* amorphous AlBO$_x$ (Al:B = 62:38): ML-r2SCAN+rVV10 (remark: a learned potential made the glass) elastic modulus 111 GPa
* amorphous Zn38Al24Sn22W16 oxide: ML-r2SCAN+rVV10 (remark: a learned potential made the glass) elastic modulus 99 GPa
* amorphous Na₀.₇₃Ge₀.₂₇O₀.₉₀₅: ML-r2SCAN+rVV10 (remark: a learned potential made the glass) elastic modulus 45.0 GPa
* amorphous Te80Ti17Mo3 oxide: ML-r2SCAN+rVV10 (remark: a learned potential made the glass) elastic modulus 50.7 GPa